Learned estimates of DFT results for known or invented materials (not simulated directly)

[ML-DFT-r2SCAN] ScRhO3 [Pna21, #33] (remark: without LO-TO splitting): maximum zone-center phonon frequency (no LO-TO splitting) = 665 1/cm
[ML-DFT-r2SCAN] BaAuSn3 [I4mm, #107] (remark: without LO-TO splitting): maximum zone-center phonon frequency (no LO-TO splitting) = 159 1/cm
[ML-DFT-r2SCAN] LiZnP [P4/nmm, #129] (remark: without LO-TO splitting): maximum zone-center phonon frequency (no LO-TO splitting) = 380 1/cm
[ML-DFT-r2SCAN] SrY2Mg2TeO5 [P3m1, #156] (remark: without LO-TO splitting): maximum zone-center phonon frequency (no LO-TO splitting) = 613 1/cm